Estimated by a model fitted to DFT

| Formula | Theory | Remark | Result |
|---|---|---|---|
| Ca(111) in contact with FeB-type TiSi(110) | surrogate r2SCAN+rVV10 | this method has passed no lab check, and failed one on pairs that react | interface separation energy 1.85 J/m2 |
| SmSF(001) (P4/nmm) deposited on As₂O₅(100) (P2₁2₁2₁) | surrogate r2SCAN+rVV10 | - | work of separation per unit area 0.97 J/m2 |
| TaSi₂(0001) (P6₄22) deposited on Ti₂AlC(0001) (P6₃/mmc) | surrogate r2SCAN+rVV10 | - | work of separation per unit area 4.9 J/m2 |
| P-421c Pd4S(100) on R-3m Al4C3(0001) | surrogate r2SCAN+rVV10 | this method failed a lab check: work of separation | work of separation per unit area 2.37 J/m2 |
| CoAl(110) in contact with CrB-type NbB(111) | surrogate r2SCAN+rVV10 | this method has passed no lab check, and failed one on pairs that react | interface separation energy 4.09 J/m2 |
| Tb(0001) (P6₃/mmc) deposited on Mg(10-11) (P6₃/mmc) | surrogate r2SCAN+rVV10 | - | work of separation per unit area 1.88 J/m2 |
| RuAl(100) (Pm-3m) deposited on CdSnAs₂(110) (I-42d) | surrogate r2SCAN+rVV10 | this method failed a lab check: work of separation | work of separation per unit area 3.64 J/m2 |
| Cmcm BaZnOS(011) on I222 Ag2BaSnSe4(001) | surrogate r2SCAN+rVV10 | - | work of separation per unit area 0.63 J/m2 |
| BeO(10-10) (P6₃mc) deposited on SrMoO₄(101) (I4₁/a) | surrogate r2SCAN+rVV10 | - | work of separation per unit area 0.69 J/m2 |
| P-3m1 Sc2C(0001) on P63/mmc Na3P(10-10) | surrogate r2SCAN+rVV10 | this method failed a lab check: work of separation | work of separation per unit area 1.1 J/m2 |
| I4/m Zr5Te4(110) on R-3c InF3(10-14) | surrogate r2SCAN+rVV10 | this method failed a lab check: work of separation | work of separation per unit area 1.35 J/m2 |
| Hf(0001) in contact with δ-MoN-type MoN(0001) | surrogate r2SCAN+rVV10 | this method has passed no lab check, and failed one on pairs that react | interface separation energy 5.37 J/m2 |